Estimates for ideal, clean interfaces

compound  theory  remark  result
film of InTe(111) on YB2(10-10)  ML-r2SCAN+rVV10  -  interface separation energy 2.1 J/m2
film of CrB4(100) on TaN(10-10) [P-62m]  ML-r2SCAN+rVV10  -  interface separation energy 6.74 J/m2
film of HoS(100) on TiN(100)  ML-r2SCAN+rVV10  -  interface separation energy 1.2 J/m2
P63/mmc PdTe(0001) on F-43m InP(111)B  ML-r2SCAN+rVV10  this method failed a lab check: work of separation  interface separation energy 1.87 J/m2
Pm-3m YbHg(110) on C2/m Ga4GeO8(20-1)  ML-r2SCAN+rVV10  this method failed a lab check: work of separation  interface separation energy 1.44 J/m2
film of AlO2H(100) on MoSe2(0001)  ML-r2SCAN+rVV10  -  interface separation energy 0.25 J/m2
Fm-3m Ir(110) on R-3m Bi4Te3(10-14)  ML-r2SCAN+rVV10  this method failed a lab check: work of separation  interface separation energy 2.74 J/m2
film of Ta(100) on Mg2Si(111)  ML-r2SCAN+rVV10  this method failed a lab check: work of separation  interface separation energy 2.31 J/m2
TiAl-ended Ti3AlC(111) (antiperovskite type)–CuPd(110) interface  ML-r2SCAN+rVV10  this method has passed no lab check, and failed one on pairs that react  work of interfacial separation per unit area 4.4 J/m2
film of Ag(111) on Li(111)  ML-r2SCAN+rVV10  -  interface separation energy 1.64 J/m2
SrF2(110) (fluorite type)–Sn(100) interface  ML-r2SCAN+rVV10  this method failed a lab check: a work of adhesion's change between two substrates  work of interfacial separation per unit area 0.32 J/m2
film of Mn3Ga(001) on CoGe2(111)  ML-r2SCAN+rVV10  -  interface separation energy 3.31 J/m2
film of NbRh3(100) on AlGaAs2(100) [zincblende (110)]  ML-r2SCAN+rVV10  this method failed a lab check: work of separation  interface separation energy 3.2 J/m2
film of CoGe2(201) on LaCu2(0001)  ML-r2SCAN+rVV10  -  interface separation energy 2.4 J/m2
Mo-ended Mo3Si(001) (A15 type)–Ir(111) interface  ML-r2SCAN+rVV10  this method has passed no lab check, and failed one on pairs that react  work of interfacial separation per unit area 4.31 J/m2
film of Ni2Ge(101) on In(101)  ML-r2SCAN+rVV10  -  interface separation energy 2.12 J/m2
film of AlB2(10-11) on ZrSi2(010)  ML-r2SCAN+rVV10  -  interface separation energy 2.81 J/m2
C-ended W2C(110) (ζ-Fe2N type)–Al(001) interface  ML-r2SCAN+rVV10  this method has passed no lab check, and failed one on pairs that react  work of interfacial separation per unit area 2.68 J/m2
I41md NbAs(001) on F-43m GaP(100)  ML-r2SCAN+rVV10  this method failed a lab check: work of separation  interface separation energy 3.25 J/m2
film of ScAl3(111) on Sn(101)  ML-r2SCAN+rVV10  -  interface separation energy 1.66 J/m2
film of Nb(100) on BaAu2P4(001)  ML-r2SCAN+rVV10  this method failed a lab check: work of separation  interface separation energy 4.49 J/m2
Pb(111) on Si3N4(10−10) (α-silicon nitride structure)  ML-r2SCAN+rVV10  this method failed its lab check  work of interfacial separation per unit area 1.24 J/m2
film of Mo5Si3(100) on PbF4(001)  ML-r2SCAN+rVV10  this method failed a lab check: work of separation  interface separation energy 5.17 J/m2
Pm-3m VIr3(111) on I4/mmm MoSi2(110)  ML-r2SCAN+rVV10  -  interface separation energy 5.03 J/m2
film of NdZn(100) on Bi2Te2S(0001)  ML-r2SCAN+rVV10  this method failed a lab check: work of separation  interface separation energy 1.84 J/m2
film of TaN(10-11) [P-62m] on CrB(111)  ML-r2SCAN+rVV10  -  interface separation energy 3.48 J/m2
Fm-3m LaH2(111) on Fm-3m MgO(100)  ML-r2SCAN+rVV10  this method failed a lab check: work of separation  interface separation energy 0.42 J/m2
film of CoSn2(110) on TmIn3(110)  ML-r2SCAN+rVV10  -  interface separation energy 1.97 J/m2
film of Hf(10-10) on Tl(10-10)  ML-r2SCAN+rVV10  -  interface separation energy 2.06 J/m2
film of TaN(10-11) [P-62m] on Nb3Ge(100)  ML-r2SCAN+rVV10  -  interface separation energy 3.84 J/m2
film of Cu(111) on CdTe(100)  ML-r2SCAN+rVV10  this method failed a lab check: work of separation  interface separation energy 1.09 J/m2
CuAu(101) on Ta-ended TaN(0001) (tungsten carbide structure)  ML-r2SCAN+rVV10  this method has passed no lab check, and failed one on pairs that react  work of interfacial separation per unit area 4.3 J/m2